Estimated by a model fitted to DFT

According to estimated r2SCAN+rVV10, orthorhombic TiSi (110) with a δ-Ni<sub>2</sub>Si (001) overlayer has an ideal work of separation (W<sub>sep</sub>) of 3.88 J m⁻².